- Ga₀.₈₁₂₅Al₀.₁₈₇₅Sb/In₀.₅₆₂₅Al₀.₄₃₇₅As₀.₁₂₅Sb₀.₈₇₅ interface, (110) orientation, at the in-plane lattice constant of GaSb: ML-HSE06+SOC (remark: this method failed a lab check) hole barrier from the first layer into the second 0.0 eV
- MgIr₂ contact to Ge(111): ML-r2SCAN with HSE06 band edges (remark: this method failed a lab check) electron barrier 0.6 eV
- C12H10Cl3O2Rh (space group P-1): ML-r2SCAN+rVV10 mean electron effective mass 6 m_e
- amorphous Si71Ti15Sr14 oxide: ML-r2SCAN with HSE06's shift (remark: a learned potential made the glass; this method failed a lab check) predicted Tauc gap 4.7 eV
- (100) BeSi₄S₉ surface (space group P4₂/mnm): an ML model of the study of adsorption in HSE06+D4 (starting from r2SCAN's structures) adsorption energy of CO by HSE06+D4 -0.3 eV
- InGaZnHfOx glass (In:Ga:Zn:Hf = 51:20:18:11): ML-r2SCAN+rVV10 (remark: a learned potential made the glass) formation energy -2.0 eV/atom
- Mg₃ZrTi₂Ge₆N₁₄ (space group C2/c): ML-r2SCAN shear modulus 111 GPa
- K₂NaZn₄InF₁₂ (space group Imm2): ML-r2SCAN+rVV10 predicted band gap 3.9 eV